Calculated results with some random noise added

Formula; System; Method; Transition level above valence band (-1/-2) [eV]
bixbyite Y2O3; Si on Y's site next to Zr on Y's site; approximate HSE06; 5.65